Task: estimate the ML-r2SCAN+rVV10 result for ordered GeTe$_{0.5}$Se$_{0.5}$ [P2$_{1}$/m].
Answer: compression modulus 29 GPa

Task: estimate the ML-hybrid DFT (HSE06) result for an arsenic atom occupying a sulfur lattice site in PtS$_{2}$N$_{2}$ [R-3m] (remark: further charges may be stable).
Answer: (0/-) acceptor level above the valence band 1.0 eV

Task: estimate the ML-r2SCAN+rVV10 result for monolayer α-In2Se3 (octahedral In down) on Os(0001).
Answer: work of separation without relaxation 2.5 J/m^2

Task: estimate the ML model of a dielectric-dependent hybrid + SOC result for the Bi$_{0.5}$Y$_{0.5}$ScO$_{3}$–KTaO$_{3}$ heterointerface, strained to La$_{0.5}$Bi$_{0.5}$Al$_{0.75}$Sc$_{0.25}$O$_{3}$ (001) (remark: this method failed a lab check).
Answer: valence-band edge of Y$_{0.5}$Bi$_{0.5}$ScO$_{3}$ above that of KTaO$_{3}$ 1.3 eV

Q: What does ML-DFT (r2SCAN) give for Pt$_{6}$SnTe [I4mm]?
A: The plasma energy ħω_p is 3.0 eV.

Q: What does ML-hybrid DFT (HSE06) give for potassium tetrafluorocuprate(II) (K$_{2}$CuF$_{4}$) [P2$_{1}$/c]?
A: The E$_{form}$ is -2.5 eV atom⁻¹.

Task: estimate the ML-HSE06 on a learned potential's paths result for nitrogen diffusing interstitially in Ca$_{3}$BiN [Pm-3m] (path: the easiest).
Answer: barrier height for migration 0.9 eV

Task: estimate the ML-r2SCAN+rVV10 result for K3AlGe11Sb4 [Imm2].
Answer: E$_{form}$ -0.2 eV atom⁻¹

Q: What does ML-DFT (r2SCAN) give for Sr$_{3}$In$_{2}$BiAs$_{2}$ [P-3]?
A: The estimated bandgap is 0.0 eV.

Task: estimate the ML-r2SCAN with HSE06 band edges result for the TiRu–F-terminated diamond(111) interface (remark: this method failed a lab check).
Answer: E$_{c}$ − E$_{F}$ at the interface 0.9 eV

Q: What does ML-r2SCAN+rVV10 with HSE06 band edges give for the interface between Mo(110) and Li-ended LiAlO$_{2}$(101)?
A: The E$_{c}$ − E$_{F}$ at the interface is 1.9 eV.

Task: estimate the ML-DFT (r2SCAN) result for lanthanum orthoantimonate (LaSbO$_{4}$) [P1].
Answer: optical dielectric constant calculated with r2SCAN 4.0

Task: estimate the ML-DFT (r2SCAN) result for Pd and Ga on each other's sites in CrPd9Ga2 [P4/mmm] (charge: 0).
Answer: formation energy of a close antisite pair 0.2 eV

Task: estimate the ML-DFT (r2SCAN) result for Zr$_{3}$C$_{2}$As [I-4m2].
Answer: E$_{form}$ -1.0 eV atom⁻¹

Q: What does ML-r2SCAN+rVV10 with HSE06 band edges give for the interface between TiN(001) and Sr-ended SrHfO$_{3}$(010)?
A: The E$_{c}$ − E$_{F}$ at the interface is 1.1 eV.

Task: estimate the ML model of the study of adsorption in HSE06+D4 (starting from r2SCAN's structures) result for the (100) face of lithium diarsenate (Li$_{4}$As$_{2}$O$_{7}$) [P-1].
Answer: adsorption energy E$_{ads}$ of NH$_{3}$ calculated using HSE06 with the D4 dispersion correction -1.0 eV

Task: estimate the ML-r2SCAN+rVV10 with HSE06 band edges result for P21/c La2SiO5(010) on Fm-3m Cs2SnCl6(100).
Answer: valence-band edge of La$_{2}$SiO$_{5}$ above that of Cs$_{2}$SnCl$_{6}$ 0.6 eV

Task: estimate the ML-r2SCAN+D3 result for a-Ga–Ge–Te (14 at.% Ga, 21 at.% Ge and 65 at.% Te) (remark: a learned potential made the glass).
Answer: energy of formation per atom -0.1 eV atom⁻¹

Q: What does ML-DFT (r2SCAN) give for Ti$_{8}$CuRu$_{3}$ [P4/mmm]?
A: The shear modulus μ is 85 GPa.

Task: estimate the ML-DFT (r2SCAN) result for La$_{3}$TbO$_{6}$ [R-3].
Answer: direction-averaged coefficient of linear thermal expansion (CLTE) at 300 K 7 ×10⁻⁶ K⁻¹

Q: What does ML-DFT (r2SCAN) give for a-SiTaAlON (21.9 at.% Si, 8.5 at.% Ta, 4.9 at.% Al, 49.1 at.% O and 15.5 at.% N) (remark: a learned potential made the glass)?
A: The estimated E$_{gap}$ (incl. tail states) is 2.7 eV.

Task: estimate the ML-r2SCAN+U result for the (010) face of CsVF$_{3}$ [C2/m].
Answer: surface energy per unit area 0.4 J/m^2

Task: estimate the ML model of a dielectric-dependent hybrid + SOC result for the Ba$_{0.5}$Ca$_{0.5}$Sn$_{0.5}$Ti$_{0.5}$O$_{3}$–KNb$_{0.5}$Ta$_{0.5}$O$_{3}$ heterointerface, strained to SrZr$_{0.75}$Sn$_{0.25}$O$_{3}$ (001) (remark: this method failed a lab check).
Answer: conduction-band edge of KTa$_{0.5}$Nb$_{0.5}$O$_{3}$ above that of Ba$_{0.5}$Ca$_{0.5}$Sn$_{0.5}$Ti$_{0.5}$O$_{3}$ -1.2 eV

Task: estimate the ML-hybrid DFT (HSE06) result for Ba$_{3}$Ce$_{2}$UN$_{6}$ [C2/m].
Answer: estimated bandgap 0.0 eV